Values estimated by a neural network for real and hypothetical materials (not first-principles results):

PuZnCsO₃ [Cmcm, No. 63] was studied in ML-r2SCAN+rVV10, where its c-axis hole mass mh,c equals 4 m_0.
TiMn₂Ra₃O₉ [P-3m1, No. 164] was studied in ML-r2SCAN+U, where its c-axis hole mass mh,c equals 2.6 m_0.
Within ML-r2SCAN+rVV10, BaLi₂RbCl₅ [P4/mmm, No. 123] is found to have a c-axis hole mass mh,c of 6 m_0.
Within ML-r2SCAN+rVV10, NbHCl₂O [Ama2, No. 40] is found to have a c-axis hole mass mh,c of 1.3 m_0.
AgSn₂F₄ [C2, No. 5] was studied in ML-r2SCAN, where its c-axis hole mass mh,c equals 1.2 m_0.
Rb3Ru2O6 [R3] was studied in ML-r2SCAN, where its c-axis hole mass mh,c equals 8 m_0.
Within ML-r2SCAN+U, ScAlTeO6 [P-31c] is found to have a c-axis hole mass mh,c of 2.5 m_0.
Within ML-r2SCAN, SrSiMoO₆ [P312, No. 149] is found to have a c-axis hole mass mh,c of 4 m_0.
Within ML-r2SCAN, Al₇BN₈ [P3m1, No. 156] is found to have a c-axis hole mass mh,c of 3 m_0.
Hf₂RhNaSe₅ [R-3m, No. 166] was studied in ML-r2SCAN, where its c-axis hole mass mh,c equals 5 m_0.
Hf₂Na₃C₄N₉ [P1, No. 1] was studied in ML-r2SCAN, where its c-axis hole mass mh,c equals 2.5 m_0.
KB2Sb3P2O14 [P-3] was studied in ML-r2SCAN, where its c-axis hole mass mh,c equals 2.7 m_0.